Neural-network predictions for materials that may not exist (not calculations):

Within ML-r²SCAN+rVV10, amorphous boron-tellurium-selenium (5 at.% B, 65 at.% Te and 30 at.% Se) (remark: a learned potential made the glass) is found to have a formation energy per atom of 0.07 eV per atom.
Within ML-r²SCAN+rVV10, a-Sr$_{15.6}$Ta$_{15.2}$Y$_{4.4}$Al$_{1.9}$O$_{63}$ (remark: a learned potential made the glass) is found to have a formation energy per atom of -3.31 eV per atom.
a-W$_{19.8}$Si$_{7}$O$_{73.3}$ was studied in ML-r²SCAN+rVV10 (remark: a learned potential made the glass), where its formation energy per atom equals -2.36 eV per atom.
Within ML-r²SCAN+rVV10, a-C:H (72 at.% C and 28 at.% H, density 1.991 g/cm³) (remark: a learned potential made the glass) is found to have a formation energy per atom of 0.28 eV per atom.
a-Al$_{19.7}$Sr$_{19.3}$La$_{4.8}$O$_{56.1}$ was studied in ML-r²SCAN+rVV10 (remark: a learned potential made the glass), where its formation energy per atom equals -3.30 eV per atom.
cobalt-iron-tungsten-tantalum metallic glass (39 at.% Co, 33 at.% Fe, 17 at.% W and 11 at.% Ta) was studied in ML-r²SCAN (remark: a learned potential made the glass), where its formation energy per atom equals 0.18 eV per atom.
Within ML-r²SCAN+rVV10, amorphous arsenic-tellurium-selenium (48 at.% As, 44 at.% Te and 8 at.% Se) (remark: a learned potential made the glass) is found to have a formation energy per atom of 0.11 eV per atom.
Within ML-r²SCAN+rVV10, a-Ti$_{21.2}$Nb$_{10.4}$O$_{68.4}$ (remark: a learned potential made the glass) is found to have a formation energy per atom of -3.13 eV per atom.
amorphous yttrium-hafnium-phosphorus (34 at.% Y, 6 at.% Hf and 60 at.% P) was studied in ML-r²SCAN (remark: a learned potential made the glass), where its formation energy per atom equals -1.20 eV per atom.
amorphous zirconium-nitrogen-hydrogen (42 at.% Zr, 22 at.% N and 36 at.% H, density 1.960 g/cm³) was studied in ML-r²SCAN+rVV10 (remark: a learned potential made the glass), where its formation energy per atom equals -1.15 eV per atom.
Within ML-r²SCAN+rVV10, a-SiN:H (85 at.% Si, 9 at.% N and 6 at.% H, density 2.418 g/cm³) (remark: a learned potential made the glass) is found to have a formation energy per atom of 0.11 eV per atom.
amorphous tantalum-antimony-tellurium-selenium (36 at.% Ta, 10 at.% Sb, 34 at.% Te and 20 at.% Se) was studied in ML-r²SCAN+rVV10 (remark: a learned potential made the glass), where its formation energy per atom equals -0.34 eV per atom.
Within ML-r²SCAN, amorphous nickel-silicon-phosphorus (48 at.% Ni, 18 at.% Si and 34 at.% P) (remark: a learned potential made the glass) is found to have a formation energy per atom of -0.26 eV per atom.
Within ML-r²SCAN+rVV10, amorphous In78P12Co10 oxide (remark: a learned potential made the glass) is found to have a formation energy per atom of -1.93 eV per atom.
amorphous silicon-carbon-oxygen (43 at.% Si, 47 at.% C and 10 at.% O, density 2.341 g/cm³) was studied in ML-r²SCAN+rVV10 (remark: a learned potential made the glass), where its formation energy per atom equals -0.07 eV per atom.
Within ML-r²SCAN+rVV10, a-P$_{16.7}$Ca$_{14.5}$Al$_{5.1}$O$_{63.8}$ (remark: a learned potential made the glass) is found to have a formation energy per atom of -2.99 eV per atom.
Within ML-r²SCAN+rVV10, a-Ta$_{19.9}$Ti$_{8}$Nb$_{1.8}$O$_{70.3}$ (remark: a learned potential made the glass) is found to have a formation energy per atom of -3.08 eV per atom.
Within ML-r²SCAN+rVV10, amorphous Si8Te48S44 (remark: a learned potential made the glass) is found to have a formation energy per atom of -0.06 eV per atom.
amorphous Ca81H8N6K5 at 2.153 g/cm³ was studied in ML-r²SCAN+rVV10 (remark: a learned potential made the glass), where its formation energy per atom equals -0.10 eV per atom.
amorphous aluminum-germanium-tellurium-selenium (3 at.% Al, 14 at.% Ge, 46 at.% Te and 37 at.% Se) was studied in ML-r²SCAN+rVV10 (remark: a learned potential made the glass), where its formation energy per atom equals -0.06 eV per atom.
amorphous Ni46Zr35Ta19 was studied in ML-r²SCAN (remark: a learned potential made the glass), where its formation energy per atom equals -0.19 eV per atom.
Within ML-r²SCAN+rVV10, amorphous Ti68Y20Cu12 oxide (remark: a learned potential made the glass) is found to have a formation energy per atom of -3.29 eV per atom.
Within ML-r²SCAN, nickel-aluminum-zinc metallic glass (70 at.% Ni, 16 at.% Al and 14 at.% Zn) (remark: a learned potential made the glass) is found to have a formation energy per atom of -0.18 eV per atom.
a-Zr$_{20.7}$Hf$_{9}$Sr$_{7.9}$O$_{52.4}$N$_{10}$ was studied in ML-r²SCAN+rVV10 (remark: a learned potential made the glass), where its formation energy per atom equals -3.28 eV per atom.